# Approximate values from a learned model for real and hypothetical materials (not first-principles results)

Q: What does ML-HSE06 give for the (101) surface of KLaSi [Pnma] (from the bulk band edges)?
A: The ionization energy is 2.5 eV.

Q: What does ML-HSE06 give for the (211) surface of InGaTe2 [Ia-3d] (from the bulk band edges)?
A: The ionization energy is 4.8 eV.

Task: estimate the ML-r2SCAN result for the (100) surface plane of Ba2YTaO6 (barium yttrium tantalate) [P21/c, no. 14] (from the bulk band edges).
Answer: ionization energy 6.0 eV

Task: estimate the ML-r2SCAN result for BaCaZnAs2(510) surface [Cmc21, no. 36] (from the bulk band edges).
Answer: ionization energy 3.2 eV

Task: estimate the ML-r2SCAN result for SrPdMoO6(0001) surface [P312, no. 149] (from the bulk band edges).
Answer: ionization energy 4.4 eV

Q: What does ML-HSE06 give for the (110) surface plane of ZnGeAs2 (zinc germanium arsenide) [I-42d, no. 122] (from the bulk band edges)?
A: The ionization energy is 5.2 eV.

Task: estimate the ML-HSE06 result for the (20-1) surface of Ba2ScAg5S6 [C2/m] (from the bulk band edges).
Answer: ionization energy 5.3 eV

Q: What does ML-HSE06 give for the (10-10) surface of CaSe [P63/mmc] (from the bulk band edges)?
A: The ionization energy is 5.4 eV.

Task: estimate the ML-HSE06 result for Ac6AsP5(11-1) surface [C2/m, no. 12] (from the bulk band edges).
Answer: ionization energy 3.8 eV

Q: What does ML-r²SCAN+rVV10 give for YZnInTe3(001) surface [Pnma, no. 62] (from the bulk band edges)?
A: The ionization energy is 4.5 eV.

Task: estimate the ML-r2SCAN result for BaZn2Ti2O7(312) surface [Imm2, no. 44] (from the bulk band edges).
Answer: ionization energy 5.8 eV

Task: estimate the ML-HSE06 result for Cu3BiS2O7(001) surface [Fddd, no. 70] (from the bulk band edges).
Answer: ionization energy 5.7 eV